| crystal | space group | functional | magnetisation [T] |
|---|---|---|---|
| Ru4NiRh | #174 | ML-r2SCAN meta-GGA | 0.049 |